cubic Ge(100) on tetragonal SrTiN2(001) / ML-r2SCAN+rVV10 with HSE06 band edges / ΔE_v (film relative to the substrate): 1.65 eV
orthorhombic Sr2In2O5(100) on trigonal La2O3(0001) / ML-r2SCAN+rVV10 with HSE06 band edges / ΔE_v (film relative to the substrate): 1.24 eV
benitoite-type BaTiSi3O9(0001) on hexagonal InGaO3(11-20) / ML-r2SCAN+rVV10 with HSE06 band edges / ΔE_v (film relative to the substrate): 0.19 eV
hexagonal LaSeF(10-10) on zinc-blende BeTe(110) / ML-r2SCAN+rVV10 with HSE06 band edges / ΔE_v (film relative to the substrate): -0.89 eV
monoclinic SrNb2O6(010) on rock-salt MgO(100) / ML-r2SCAN+rVV10 with HSE06 band edges / ΔE_v (film relative to the substrate): -0.90 eV
Fm-3m NaCl(100) on Fd-3m MgAl2O4(111) / ML-r2SCAN+rVV10 with HSE06 band edges / ΔE_v (film relative to the substrate): -1.14 eV
tetragonal Cu2HgGeS4(001) on tetragonal BiOCl(001) / ML-r2SCAN+rVV10 with HSE06 band edges / ΔE_v (film relative to the substrate): 2.99 eV
orthorhombic Sr3GeO(100) on hexagonal MoSe2(0001) / ML-r2SCAN+rVV10 with HSE06 band edges / ΔE_v (film relative to the substrate): 1.09 eV
tetragonal InGaSb2(100) [zincblende (110)] on monoclinic MgWO4(010) / ML-r2SCAN+rVV10 with HSE06 band edges / ΔE_v (film relative to the substrate): 3.46 eV
orthorhombic CaBr2(110) on cubic MgS(100), fit 2 / ML-r2SCAN+rVV10 with HSE06 band edges / ΔE_v (film relative to the substrate): -1.58 eV
P63/mmc AgAlO2(10-10) on Pnma CuSbS2(001) / ML-r2SCAN+rVV10 with HSE06 band edges / ΔE_v (film relative to the substrate): -1.18 eV
tetragonal AgInSe2(101) on cubic BaSe(100) / ML-r2SCAN+rVV10 with HSE06 band edges / ΔE_v (film relative to the substrate): 0.36 eV
Fd-3m C(100) on F-43m GaSb(100) / ML-r2SCAN+rVV10 with HSE06 band edges / ΔE_v (film relative to the substrate): -0.95 eV
Pbam Ca2SnO4(010) on Fm-3m Cs2ZrCl6(110), fit 2 / ML-r2SCAN+rVV10 with HSE06 band edges / ΔE_v (film relative to the substrate): 1.22 eV
β-PbF2(111) on orthorhombic Ba2ZnSb2(011) / ML-r2SCAN+rVV10 with HSE06 band edges / ΔE_v (film relative to the substrate): -3.99 eV
rhombohedral ZnPdF6(01-12) on cubic Si(100), fit 4 / ML-r2SCAN+rVV10 with HSE06 band edges / ΔE_v (film relative to the substrate): -2.76 eV